Neural-network predictions for known or invented materials

Formula	Symmetry	Method	Hole effective mass mp* [m_0]
Mo31SbO48	R3	ML-r2SCAN+U	10.7
orthorhombic InRhO3	Cmcm, orthorhombic	ML-r²SCAN	2.66